Estimated by a model fitted to DFT

YF3 in Pnma, N_F + V_F complex in charge state +1, orthorhombic / surrogate r2SCAN / energy barrier for diffusion (excluding formation) 0.74 eV
α-GaN, O_N-K_i pair / ML-predicted HSE06 / association energy for O_N(+1) + K_i(+1) + 2 e⁻ → O_N–K_i(0) -0.16 eV
α-Al2O3, Fe on Al's site next to Hf on Al's site / ML-predicted HSE06 (remark: shallow levels aren't counted) / ε(+1/0) referenced to the valence band edge 3.43 eV
MgO in Fm-3m, Ge_Mg-Ti_Mg pair / ML-estimated HSE06 (remark: shallow levels aren't counted) / -1/-2 level below the conduction band minimum 0.49 eV
CuAu-I ordered InGaAs2, Na on Ga's site next to interstitial Mn, an ordered alloy / estimated HSE06 / complex binding energy, Na_Ga(-2) + Mn_i(+2) → Na_Ga–Mn_i(0) 1.55 eV
ZnTe in F-43m, Ga migration by the interstitial mechanism, zinc-blende, charge +3 / ML-predicted r2SCAN / diffusion barrier 1.06 eV
monoclinic HfO2, P on O's site next to interstitial O / estimated HSE06 (remark: shallow levels aren't counted) / transition level above valence band (+5/+3) 1.44 eV
4H-SiC in P63mc, nearest-neighbor pair of oxygen at a carbon site and magnesium replacing a carbon atom / ML-predicted HSE06 (remark: shallow levels aren't counted) / transition level for 0/-2 relative to the VBM 2.86 eV
zinc-blende InP in F-43m, Cd atom occupying an In site next to an extra, interstitial Fe atom / ML-predicted HSE06 / binding energy of the complex formed via Cd_In(-1) + Fe_i(+2) → Cd_In–Fe_i(+1) 0.89 eV
diamond cubic Si, pair made of a vanadium interstitial and a manganese interstitial / ML-HSE06 / binding energy E_b for E_F at the VBM (energy cost of separating the pair) -0.2 eV
α-quartz SiO2, Ga substituting for Si paired with As occupying one O site at nearest-neighbour distance / surrogate HSE06 (remark: shallow levels aren't counted) / ε(+1/0) above the valence band maximum 2.76 eV
wurtzite AlN, B_Al-La_Al complex / ML-estimated HSE06 / binding energy at E_F = the conduction band's bottom 0.67 eV